Estimated by a model fitted to DFT

With ML-r2SCAN+rVV10, we obtain for a cubic TaIr3 (110)/orthorhombic Pd2B (101) stack a work of separation of 4.56 J/m².

With ML-r2SCAN+rVV10, we obtain for a ζ-Fe2N-type W2C (010)/hexagonal SrAg5 (11-21) stack a work of separation of 2.74 J/m².

With ML-r2SCAN+rVV10, we obtain for a hexagonal LiPd (10-10)/cubic NiAl (110) stack a work of separation of 3.53 J/m².

Calculations on a FeSi-type PdGa (100)/cubic NaF (100) stack with ML-r2SCAN+rVV10 (remark: this method failed a lab check: work of separation) yield a work of separation of 0.39 J/m².

With ML-r2SCAN+rVV10, we obtain for a cubic AlAs (100)/scheelite-type SrZnF4 (001) stack a work of separation of 1.71 J/m².

With ML-r2SCAN+rVV10, we obtain for I4/mmm Li2CN2(101) on P-1 HfZrO4(101) [baddeleyite (-101)] a work of separation of 1.22 J/m².

With ML-r2SCAN+rVV10, we obtain for a hexagonal Mn5Ge3 (10-10)/orthorhombic Si2N2O (110) stack (remark: this method failed a lab check: work of separation) a work of separation of 1.68 J/m².

Calculations on a body-centered cubic K (110)/cubic YNiBi (110) stack with ML-r2SCAN+rVV10 (remark: this method failed a lab check: work of separation) yield a work of separation of 0.76 J/m².

With ML-r2SCAN+rVV10, we obtain for an orthorhombic YGe (001)/orthorhombic AlInN2 (010) [wurtzite (10-10)] stack (remark: this method failed a lab check: work of separation) a work of separation of 2.7 J/m².

With ML-r2SCAN+rVV10, we obtain for a tetragonal Mo2N (001)/hexagonal WC (10-10) stack a work of separation of 4.23 J/m².

Calculations on a Ba (110)/Sc2Si2O7 (110) stack with ML-r2SCAN+rVV10 (remark: this method failed a lab check: a work of adhesion's change between two substrates) yield a work of separation of 0.74 J/m².

With ML-r2SCAN+rVV10, we obtain for an orthorhombic P2O5 (100)/cubic Si (100) stack a work of separation of 0.41 J/m².